Machine-learning estimates, not calculations

At the surrogate r2SCAN level, Nᵢ migration in 4H-SiC (charge state +3) shows a migration barrier of 1.6 eV.
At the ML-estimated r2SCAN level, Pdᵢ migration in polar orthorhombic HfO₂ (charge state +2) shows a migration barrier of 2.13 eV.
According to estimated r2SCAN, W migration by the interstitial mechanism in Y2O3 [Ia-3] (bixbyite, charge +4) has a migration barrier of 2.14 eV.
At the ML-predicted r2SCAN level, Coᵢ migration in zincblende BN (charge state +1) shows a migration barrier of 1.32 eV.